Surrogate-model predictions

P4/mmm MnPd(001) on Pa-3 ZnSe2(100)
functional: surrogate r2SCAN+rVV10
remark: this method failed a lab check: work of separation
work of separation: 2.35 J/m²

hexagonal Hf₅Ge₃ (101̄1) grown on fcc Pb (111)
functional: surrogate r2SCAN+rVV10
work of separation: 2 J/m²

cubic LaNi₂ (111) grown on rhombohedral Ni₃C (011̄2)
functional: surrogate r2SCAN+rVV10
work of separation: 3.57 J/m²

tetragonal W₂B (001) grown on cubic SrPd₂ (100)
functional: surrogate r2SCAN+rVV10
work of separation: 3.57 J/m²

marcasite-type CuSe₂ (001) grown on tetragonal Zr₂Ni (101)
functional: surrogate r2SCAN+rVV10
work of separation: 4.08 J/m²

chalcopyrite CuBS₂ (103) grown on orthorhombic PdF₄ (100)
functional: surrogate r2SCAN+rVV10
work of separation: 1.42 J/m²

cubic ScPt (110) grown on trigonal CaMg₂Bi₂ (0001)
functional: surrogate r2SCAN+rVV10
remark: this method failed a lab check: work of separation
work of separation: 1.44 J/m²

C15 NdPt₂ (100) grown on cubic Mo₃Ge (100)
functional: surrogate r2SCAN+rVV10
work of separation: 3.61 J/m²

Tl (0001) in contact with CuAl2-type Ni₂B (101)
functional: surrogate r2SCAN+rVV10
remark: this method has passed no lab check, and failed one on pairs that react
work of separation: 2.11 J/m²

tetragonal LuVO₄ (100) grown on orthorhombic MgTe₂O₅ (010)
functional: surrogate r2SCAN+rVV10
work of separation: 1.07 J/m²

rhombohedral Sr₃P₂O₈ (0001) grown on hexagonal SrIn₂P₂ (0001)
functional: surrogate r2SCAN+rVV10
work of separation: 0.33 J/m²

D03 Fe₃Al (100) grown on hexagonal NbN (101̄0)
functional: surrogate r2SCAN+rVV10
work of separation: 4.37 J/m²

P4/nmm LaOCl(001) on Fm-3m LiF(100)
functional: surrogate r2SCAN+rVV10
work of separation: 0.21 J/m²

Mg (0001) in contact with rock salt-type LiCl (001)
functional: surrogate r2SCAN+rVV10
remark: this method failed a lab check: a work of adhesion's change between two substrates
work of separation: 0.19 J/m²

P63/mmc Cr2AlC(0001) on I4/mmm Sr4As2O(101)
functional: surrogate r2SCAN+rVV10
remark: this method failed a lab check: work of separation
work of separation: 1.76 J/m²

tetragonal CoSn₂ (101) grown on fcc Cu (111)
functional: surrogate r2SCAN+rVV10
work of separation: 2.17 J/m²